ML-r2SCAN+rVV10 with HSE06 band edges predicts that a WSi2 (110) contact to 1L-PdSe2 (remark: this method failed a lab check) has an n-SBH of 0.87 eV. ML-r2SCAN+rVV10 gives amorphous Ge28Si16Se56 (remark: a learned potential made the glass) a tensile modulus of 22.1 GPa. ML-r2SCAN+rVV10 predicts that RuBiO3 (R-3) has a Tr(κL)/3 of the isotopically pure material at 300 K (BTE, r2SCAN functional) of 7.4 W/mK. ML-hybrid DFT (HSE06) gives NiB4O7 (Cmcm) an estimated bandgap energy of 5.01 eV.